Estimated by a model fitted to DFT

tetragonal TaMoN (001)/trigonal CaO$_{2}$H$_{2}$ (0001) by ML-estimated r2SCAN+rVV10 (remark: this method failed a lab check: work of separation) => ideal work of separation (W$_{sep}$) 0.57 J/m²
tetragonal CaMoO$_{4}$ (101)/trigonal Se (10-10) by ML-estimated r2SCAN+rVV10 => ideal work of separation (W$_{sep}$) 0.35 J/m²